These calculated values have been blurred a little, so none is exact

* InGaZnO4 (space group P2/m), +3 state of Al_i, ordered crystalline: approximate HSE06 (remark: r2SCAN's barrier changed by +0.46 eV from the smaller supercell to the larger, so it may not be converged in the cell's size; In r2SCAN a form with the displaced host atom further from the guest, or the host further rearranged, lies up to 0.2 eV below the lowest compact form) hopping barrier for long-range diffusion (along [0 1 0]) 2 eV
* Al2O3 (space group R-3c), Mn migration by the interstitial mechanism, corundum, charge +1: approximate r2SCAN (remark: At the highest saddle the closed shell isn't the lowest electronic state; If the spin changes on the way, to 4 unpaired electrons, the barrier in r2SCAN could be as low as 2.69 eV; If the spin changes on the way, to 4 unpaired electrons, the barrier in HSE06 could be as low as 2.47 eV; If the spin changes on the way, to 2 unpaired electrons, the barrier in r2SCAN in the smaller cell could be as low as 3.43 eV) migration energy (within the (0 0 1) plane) 4.62 eV
* SnO (space group P4/nmm), vacancy-mediated Cl_O (V_O partner) in charge state +3, tetragonal: approximate r2SCAN (remark: The lowest form's or the saddle's largest moves, in the smaller cell and then in HSE06, add up to over 0.8 Å, so HSE06's value is less sure) migration barrier (within the (0 0 1) plane) 0.8 eV
* zinc-blende InP, La on In moving with a neighbouring V_In carrying total charge -3: approximate HSE06 (remark: The r2SCAN search in 216 sites also met a path whose top is at only about 1.9 eV) migration barrier (in all three dimensions) 2.18 eV
* Y2O3 (space group Ia-3), H(i) [+1], bixbyite: approximate r2SCAN long-range migration barrier (in all three dimensions) 1.01 eV
* BeO (space group P63mc), migration of interstitial chromium, wurtzite, charge +3, unpaired electrons: 3: approximate HSE06 long-range migration barrier (within the (0 0 1) plane) 2.18 eV
* AlN (space group P63mc), H atom at an interstitial site in charge state +1, wurtzite: approximate r2SCAN activation energy for migration (within the (0 0 1) plane) 0.87 eV
* rock-salt MgO, substitutional Zn on the Mg sublattice diffusing with a Mg vacancy [-2]: approximate r2SCAN (remark: 1 of the search's elastic bands or relaxations gave no result, which could hide a lower path) diffusion barrier (in all three dimensions) 2.03 eV
* GaP, diffusing Mn interstitials with charge +2, zinc-blende, unpaired electrons: 5: approximate r2SCAN rate-limiting migration barrier (in all three dimensions) 0.83 eV
* BN, diffusing Al interstitials in charge state +3, zinc-blende: approximate r2SCAN energy barrier for diffusion (excluding formation) (in all three dimensions) 2.99 eV
* ZrSiO4 (space group I41/amd), La atom at an interstitial site in charge state +3, zircon-type: approximate r2SCAN (remark: In r2SCAN a form with the displaced host atom further from the guest, or the host further rearranged, lies up to 0.2 eV below the lowest compact form) energy barrier for diffusion (excluding formation) (along [0 0 1]) 1.86 eV
* ZnO (space group P63mc), diffusing Sn interstitials [+2], wurtzite: approximate r2SCAN migration energy (within the (0 0 1) plane) 1.23 eV
* SiGe, ordered as zinc blende (the real alloy is random), interstitial Li atom, q = +1: approximate HSE06 long-range migration barrier (in all three dimensions) 0.18 eV
* Ni (space group Fm-3m), Pd migration by the vacancy mechanism, fcc, on Ni's site, paired with a vacancy of Ni: approximate r2SCAN migration barrier (in all three dimensions) 1.61 eV
* CaF2, Mg substituting Ca and migrating via a Ca vacancy with charge -2, fluorite-type: approximate HSE06 long-range migration barrier (in all three dimensions) 1.56 eV
* ZrO2 (space group P21/c), interstitial N atoms, q = +3, monoclinic: approximate r2SCAN migration barrier (within the (1 0 0) plane) 1.91 eV